Machine-learning estimates, not calculations

* β-Si3N4, migration of the Ag interstitial, q = +2: ML-estimated r2SCAN migration barrier 0.19 eV
* bixbyite In2O3 [Ia-3], Mg on In's site next to interstitial K: ML-HSE06 (remark: shallow levels aren't counted) transition level above valence band (+1/0) 0.41 eV